Machine-learning estimates, not calculations

Crystal & Theory & Remark & Work of separation [J/m²] \\
\hline
Cu$_{2}$GeTe$_{3}$(101)/tetragonal HfO$_{2}$(101) stack & surrogate r2SCAN+rVV10 & this method failed a lab check: work of separation & 0.8 \\